# Machine-learning estimates (not simulated directly)

Ru(0001) coating on FeB-structured HfSi(111); ML-r2SCAN+rVV10 (remark: this method failed a lab check); interfacial work of separation 4.48 J/m^2
Ru(0001) on MoSi2(110) (molybdenum disilicide structure); ML-r2SCAN+rVV10 (remark: this method failed a lab check); interfacial work of separation 5.06 J/m^2
CuPd(110) coating on δ-MoN-structured MoN(10−10); ML-r2SCAN+rVV10 (remark: this method failed a lab check); interfacial work of separation 2.58 J/m^2
Sn(100) coating on Ti-terminated 211 MAX-structured Ti2GaC(0001); ML-r2SCAN+rVV10 (remark: this method failed a lab check); interfacial work of separation 3.39 J/m^2
Rh(001) coating on TiSi2(001) (C54 type); ML-r2SCAN+rVV10 (remark: this method failed a lab check); interfacial work of separation 5.50 J/m^2
Nb(110) on TiN(001) (rock salt structure); ML-r2SCAN+rVV10 (remark: this method failed a lab check); interfacial work of separation 2.83 J/m^2
Bi(0001) coating on orthorhombic perovskite-structured SrSnO3(001); ML-r2SCAN+rVV10 (remark: this method failed a lab check); interfacial work of separation 0.50 J/m^2
Cu(001) coating on scheelite-structured CaWO4(001); ML-r2SCAN+rVV10 (remark: this method failed a lab check); interfacial work of separation 0.61 J/m^2